Estimated by a model fitted to DFT

compound	space group	system	method	binding energy (positive if they attract) (between neutral defects) [eV]
monoclinic HfO2	P21/c	Nb on Hf's site next to Ta on Hf's site	surrogate HSE06	0.37